Estimated by a model fitted to DFT

ML-r2SCAN gives migration of interstitial yttrium in MgO in Fm-3m (rock-salt, charge +3) a diffusion barrier of 3.17 eV.
estimated HSE06 gives the Ca_Ga-V_Ga pair in the -4 charge state in GaP in F-43m (zinc-blende) a migration enthalpy of 2.26 eV.
ML-predicted r2SCAN predicts that interstitial Ga atoms with charge +3 in bulk 2H-WS2 has a migration enthalpy of 1.13 eV.
ML-r2SCAN predicts that interstitially diffusing Mn in the +1 charge state in GaN (wurtzite) has a migration enthalpy of 1.22 eV.
ML-HSE06 predicts that S migration by the interstitial mechanism in LiTaO3 in R3c (rhombohedral, charge +2) has a kinetic barrier to long-range diffusion of 1.44 eV.
ML-predicted r2SCAN predicts that S-site F with an adjacent S vacancy with charge +3 in ZnS in F-43m (zinc-blende) has a diffusion barrier of 1.63 eV.
ML-predicted r2SCAN gives Ba_int [+2] in YF3 (orthorhombic) an activation energy for migration of 1.67 eV.
ML-HSE06 gives Ta migration by the vacancy mechanism in SiC in P63mc (4H, on Si's site, paired with a vacancy of Si, charge +1) a migration barrier of 6.12 eV.
ML-HSE06 gives mobile interstitial Mo in the 0 charge state in InP (zinc-blende) a migration barrier of 1.22 eV.
ML-r2SCAN gives C_Ru with a neighbouring V_Ru in hcp Ru a migration barrier of 1.65 eV.
surrogate HSE06 gives interstitial Mo in charge state +4 in rutile SnO2 a migration barrier of 1.48 eV.
ML-estimated r2SCAN meta-GGA predicts that interstitial vanadium diffusion in O3 Sc2 in Ia-3 (bixbyite, 2+ charge state) has a migration barrier of 2.29 eV.
ML-HSE06 predicts that Re_i^-1 in silicon has an activation energy for migration of 1.54 eV.
estimated r2SCAN gives Bi interstitial carrying total charge +5 in HfO2 in P21/c (monoclinic) a diffusion barrier of 2.44 eV.
surrogate r2SCAN predicts that Nb_C + V_C complex in TaC in Fm-3m (rock-salt) has a rate-limiting migration barrier of 6.01 eV.
ML-HSE06 gives interstitial antimony diffusion in BAs in F-43m (zinc-blende, charge 0) a kinetic barrier to long-range diffusion of 1.54 eV.
ML-estimated r2SCAN gives vacancy-mediated As_Al (V_Al partner), q = -1 in wurtzite AlN a migration barrier of 2.87 eV.
ML-r2SCAN gives the Se interstitial in the -2 charge state in Y2O3 (bixbyite) a migration enthalpy of 1.56 eV.
estimated r2SCAN gives the interstitial C atom carrying total charge 0 in La2O3 in P-3m1 (hexagonal) a kinetic barrier to long-range diffusion of 1.54 eV.
ML-estimated HSE06 gives migration of interstitial Ta in ZnTe in F-43m (zinc-blende, charge +5) a diffusion barrier of 1.77 eV.
estimated HSE06 predicts that the 0 state of N-site S with an adjacent N vacancy in orthorhombic Si2N2O has an activation energy for migration of 4.94 eV.
ML-r2SCAN gives Cr interstitial with charge +1 in C (diamond-cubic) a migration barrier of 1.96 eV.
surrogate r2SCAN predicts that Ge-site Te with an adjacent Ge vacancy carrying total charge -1 in Ge (diamond-cubic) has a migration enthalpy of 1.16 eV.
ML-predicted HSE06 predicts that W on the Be site paired with a Be vacancy carrying total charge 0 in BeO (wurtzite) has a migration barrier of 2.89 eV.